ML-r2SCAN meta-GGA gives glassy SnO2–Al2O3–TiO2 (70.5 mol% SnO2, 15.6 mol% Al2O3, 13.9 mol% TiO2) (remark: a learned potential made the glass) a static dielectric constant of 14.
ML-r2SCAN meta-GGA gives NiY2As2 [#194] a bulk modulus of 100 GPa.
ML-r²SCAN with HSE06 band edges gives promethium incorporated on the boron sublattice (Pm(B)) in La5Si2BO13 [#6] (under the most favorable growth conditions for the defect) (remark: further charges may be stable) a formation energy with Fermi level in mid gap of 1.7 eV.
ML-r²SCAN+rVV10 gives amorphous Nb57Te17Ta13Ti13 oxide (remark: a learned potential made the glass) a formation energy of -2.7 eV/atom.
ML-HSE06 hybrid DFT gives Cs3B12H12Cl [#166] a predicted band gap of 6.3 eV.
ML-r²SCAN+U gives CuMg30BaO32 [P4/mmm] a shear modulus of 116 GPa.
ML-r²SCAN+rVV10 gives amorphous Hf86Al14 oxynitride with 13% N (remark: a learned potential made the glass) a formation energy of -3.4 eV/atom.
ML-r2SCAN meta-GGA gives CsTh2P3O12 [#15] a hole mass of 6 m_e.
ML-r2SCAN meta-GGA gives a-Co79B8P13 (at.%) (remark: a learned potential made the glass; the modulus is about 15% above a fully relaxed glass's) a Young's modulus of 163 GPa.
ML-r²SCAN+rVV10 gives glassy ZrO2-HfO2-GeO2 (molar ratio 74:17:9) (remark: a learned potential made the glass) a density of 6.1 g/cm³.
ML-r²SCAN+rVV10 predicts that the Ni4Fe2Mn3F18 (001) surface [#107] (from the bulk band edges) has an ionization potential of 5.1 eV.
ML-r2SCAN meta-GGA gives B4PdS8 [#12] a shear modulus of 28 GPa.
ML-r2SCAN meta-GGA gives La2Ac2Se2NO [#8] a plasma frequency of 2.6 eV.
ML-HSE06 hybrid DFT predicts that the CoLa2SrO6 (11-3) surface [#12] (from the bulk band edges) has an ionization potential of 6.1 eV.
ML-r2SCAN meta-GGA predicts that P and Zn on each other's sites in Zn3P2O8 [Cmce] (charge: 0) has an energy to exchange two nearby atoms of 4.3 eV.
ML-r2SCAN meta-GGA gives GaSnLa6 [#139] a bulk modulus of 36 GPa.